# A fitted model's guesses for possibly hypothetical materials

Compound	Method	Remark	Result
K0.5Na0.5SbO3/Sr0.5Pb0.5TiO3 heterojunction, coherently strained to (001)-oriented Sr0.5Pb0.5TiO3	an ML model of a dielectric-dependent hybrid with spin–orbit coupling	this method failed a lab check	VBO (K0.5Na0.5SbO3 − Sr0.5Pb0.5TiO3) -1.75 eV
PbSn0.75Ti0.25O3/KNb0.5Sb0.5O3 heterojunction, coherently strained to (001)-oriented SrTiO3	an ML model of a dielectric-dependent hybrid with spin–orbit coupling	this method failed a lab check	VBO (PbSn0.75Ti0.25O3 − KNb0.5Sb0.5O3) 1.19 eV
Ba0.5Sr0.5Sn0.5Ti0.5O3/BaHf0.25Ge0.75O3 on PrScO3(001)	an ML model of a dielectric-dependent hybrid with spin–orbit coupling	this method failed a lab check	VBO (Ba0.5Sr0.5Sn0.5Ti0.5O3 − BaHf0.25Ge0.75O3) -0.24 eV
SrZr0.5Ti0.5O3/LaScO3 heterojunction, coherently strained to (001)-oriented SrTiO3	an ML model of a dielectric-dependent hybrid with spin–orbit coupling	this method failed a lab check	VBO (SrZr0.5Ti0.5O3 − LaScO3) -0.24 eV
β-Al1.5In0.25Ga0.25O3/β-Al0.25In0.25Ga1.5O3 heterojunction, coherently strained to (010)-oriented β-AlIn0.25Ga0.75O3	an ML model of a dielectric-dependent hybrid with spin–orbit coupling	this method failed a lab check	VBO (β-Al1.5In0.25Ga0.25O3 − β-Al0.25In0.25Ga1.5O3) -0.22 eV
BaTiO3/SrHf0.25Sn0.75O3 on Ba0.5Pb0.5Hf0.25Sn0.75O3(001)	an ML model of a dielectric-dependent hybrid with spin–orbit coupling	this method failed a lab check	VBO (BaTiO3 − SrHf0.25Sn0.75O3) 0.94 eV
β-Al0.5Ga1.5O3/β-AlIn0.5Ga0.5O3 heterojunction, coherently strained to (010)-oriented β-In0.25Ga1.75O3	an ML model of a dielectric-dependent hybrid with spin–orbit coupling	this method failed a lab check	VBO (β-Al0.5Ga1.5O3 − β-AlIn0.5Ga0.5O3) 0.16 eV
β-Al0.75In0.25GaO3/β-Al1.5In0.5O3 heterojunction, coherently strained to (001)-oriented β-Al0.75In0.25GaO3	an ML model of a dielectric-dependent hybrid with spin–orbit coupling	this method failed a lab check	VBO (β-Al0.75In0.25GaO3 − β-Al1.5In0.5O3) 0.24 eV
β-Al0.25In0.25Ga1.5O3/β-Al1.5In0.25Ga0.25O3 heterojunction, coherently strained to (010)-oriented β-In0.5Ga1.5O3	an ML model of a dielectric-dependent hybrid with spin–orbit coupling	this method failed a lab check	VBO (β-Al0.25In0.25Ga1.5O3 − β-Al1.5In0.25Ga0.25O3) 0.22 eV
AgNbO3/BaGeO3 heterojunction, coherently strained to (001)-oriented KAs0.75Nb0.25O3	an ML model of a dielectric-dependent hybrid with spin–orbit coupling	this method failed a lab check	VBO (AgNbO3 − BaGeO3) 0.59 eV
β-Al0.5In0.25Ga1.25O3/β-AlGaO3 heterojunction, coherently strained to (−201)-oriented β-Al0.25Ga1.75O3	an ML model of a dielectric-dependent hybrid with spin–orbit coupling	this method failed a lab check	VBO (β-Al0.5In0.25Ga1.25O3 − β-AlGaO3) 0.36 eV
AgTaO3/SrZrO3 heterojunction, coherently strained to (001)-oriented LaSc0.75In0.25O3	an ML model of a dielectric-dependent hybrid with spin–orbit coupling	this method failed a lab check	VBO (AgTaO3 − SrZrO3) 1.04 eV